Wherever a method is named below, the value is a machine-learned estimate of what it would give, not a calculation or measurement. Some random noise has been added.

The value we adopt for the ML-r²SCAN relaxed film-substrate work of separation of the Pt(111)/PdCoO<sub>2</sub>(01-12) stack with chlorine impurities at 1.1e15 cm⁻² between the layers (remark: not checked against measurements) is 0.8 J/m².
Our ML-r2SCAN+rVV10 estimate of the film-substrate work of separation (including relaxation, with the impurity remaining on the surface where it is more stable) for NiAl(110) in contact with ReB<sub>2</sub>(11-20) across an interface containing 8.0 atoms of magnesium per square nanometre (remark: this method has passed no lab check, and failed one on pairs that react) is about 2.1 J/m².
Our ML-r²SCAN estimate of the relaxed work of separation (cost per unit area of detaching the film, with the impurity on the more favourable face) for the Cu(001)/C-terminated WC(0001) interface after the addition of sulfur at a coverage of 0.12 ML (remark: not checked against measurements) is 3.30 J/m².
Result for Sb(0001) in contact with GaN(11-20) across an interface containing hydrogen at 1/4 monolayer coverage (remark: not checked against measurements), ML-r²SCAN level, relaxed film-substrate work of separation: about 0.4 J/m².
The table lists the ML-r²SCAN interfacial work of separation (both surfaces relaxed, impurity retained by the one that binds it more strongly) for the Nb(110)-on-YF<sub>3</sub>(010) interface carrying a sheet density of 8.4e14 fluorine atoms per cm² (remark: not checked against measurements) as about 0.6 J/m².
In ML-r2SCAN+rVV10, the relaxed work of separation associated with the Pb(111)/MoSi<sub>2</sub>(001) boundary decorated with 13.7 nitrogen atoms per square nanometre (remark: this method has passed no lab check, and failed one on pairs that react) is about 0.8 J/m².
The ML-r²SCAN relaxed work of adhesion for the Cr(110)/α-cristobalite-type SiO<sub>2</sub>(101) junction incorporating sulfur at a dose of 7.3e14 cm^-2 (remark: not checked against measurements) is 0.0 J/m².
The ML-r2SCAN+rVV10 prediction for the film-substrate work of separation (including relaxation, with the impurity remaining on the surface where it is more stable) of the interface between Na(110) and Ru-terminated RuSi(111) containing 10.9 atoms of chlorine per square nanometre (remark: this method has passed no lab check, and failed one on pairs that react) is 1.1 J/m².
For a system consisting of Pt(001) on C54-type TiSi<sub>2</sub>(001) with titanium at 1/2 monolayer coverage between them (remark: not checked against measurements), the ML-r²SCAN relaxed work of separation is 3.2 J/m².
With exchange and correlation described by ML-r²SCAN, the interfacial work of separation for Tl(0001) bonded to OsB<sub>2</sub>(110) with oxygen at a dose of 1.1e15 cm^-2 in between (remark: not checked against measurements) is 1.0 J/m².
What does ML-r2SCAN+rVV10 give for the work of separation of Al(111) on SnO<sub>2</sub>(110) with 1.2e15 fluorine atoms per square centimetre trapped beneath the film (remark: this method failed a lab check: a work of adhesion's change between two substrates)? about 2.03 J/m².
At the ML-r2SCAN+rVV10 level, the relaxed interfacial work of separation for Sn(100) in contact with β-gallia-type Ga<sub>2</sub>O<sub>3</sub>(100) across an interface containing a sheet density of 4.9e14 zirconium atoms per cm² (remark: this method failed a lab check: a work of adhesion's change between two substrates) is about 1.2 J/m².
As for Ag(111) in contact with TaN-terminated Ta<sub>2</sub>N(11-21) across an interface containing 9.8e14 atoms/cm² of hydrogen (remark: this method has passed no lab check, and failed one on pairs that react), the work of separation after relaxation with ML-r2SCAN+rVV10 comes out at 1.38 J/m².
With the ML-r2SCAN+rVV10 functional, the relaxed work of separation (cost per unit area of detaching the film, with the impurity on the more favourable face) for NbN(001) covered first with a sheet density of 1.2e15 nitrogen atoms per cm² and then with Sn(100) (remark: this method has passed no lab check, and failed one on pairs that react) works out to 0.3 J/m².
